# Approximate values from a learned model for possibly hypothetical materials

With ML-r2SCAN+U+rVV10, we obtain for Mo7Cs2Se2BrCl19 (space group I4mm) a vibrational free energy (100 K) of 28.4 meV/atom.
Calculations on SrBiF5 (space group Pbcm) with ML-DFT-r2SCAN yield a vibrational free energy (100 K) of 36.5 meV/atom.
Calculations on Ga7InP8 (space group F-43m) with ML-DFT-r2SCAN yield a vibrational free energy (100 K) of 42.3 meV/atom.
Calculations on Hf3Y4CaTe6S23 (space group Cm) with ML-r2SCAN+rVV10 yield a vibrational free energy (100 K) of 31.4 meV/atom.
Calculations on Mg4I7Br (space group P-42m) with ML-r2SCAN+U+rVV10 yield a vibrational free energy (100 K) of 12.2 meV/atom.
Calculations on Sn6Ni2Fe11Zr (space group P6/mmm) with ML-DFT-r2SCAN yield a vibrational free energy (100 K) of 27.6 meV/atom.
Calculations on CuSrLi3Te3 (space group R3m) with ML-r2SCAN+rVV10 yield a vibrational free energy (100 K) of 25.3 meV/atom.
Calculations on Tl6TeO6 (space group R-3) with ML-DFT-r2SCAN yield a vibrational free energy (100 K) of 29.3 meV/atom.
With ML-r2SCAN+rVV10, we obtain for AlGaPb2Se5 (space group Cmc2_1) a vibrational free energy (100 K) of 16.8 meV/atom.
Calculations on W5CoTl4O18 (space group Cmcm) with ML-r2SCAN+U yield a vibrational free energy (100 K) of 57.6 meV/atom.
With ML-DFT-r2SCAN, we obtain for CuSrBS4 (space group P4_2/mnm) a vibrational free energy (100 K) of 44.5 meV/atom.
With ML-DFT-r2SCAN, we obtain for Gd3MnBS7 (space group P63) a vibrational free energy (100 K) of 38.6 meV/atom.